These calculated values have been blurred a little, so none is exact

formula & case & theory & remark & result \\
\hline
monoclinic HfO2 & F occupying one O site paired with the Hf vacancy at nearest-neighbour distance & approximate HSE06 & the host may rearrange around F_O–v_Hf(0); the host may rearrange around F_O–v_Hf(-1) & ε(0/-1) − E_V 2.11 eV \\
Hf0.5Zr0.5O2 in hafnia's polar orthorhombic form, with Hf and Zr in alternate (001) planes & single Y atom replacing Zr directly beside Ti substituting for Hf & approximate HSE06 & the host may rearrange around Ti_Hf–Y_Zr(+1) & +1/0 charge-state transition energy above the VBM 1.34 eV \\